Values estimated by a neural network.

Task: estimate the ML-r2SCAN+rVV10 result for a dilute Si solute in phosphorus (P) (space group Cmce, #64).
Answer: impurity solution energy relative to its pure element 0.7 eV

Q: What does ML-r2SCAN give for a dilute Ni solute in W (space group Pm-3n)?
A: The impurity solution energy relative to its pure element is 0.7 eV.

Task: estimate the ML-r2SCAN result for a dilute Se solute in iridium (Ir) (space group Fm-3m, #225).
Answer: impurity solution energy relative to its pure element 2.8 eV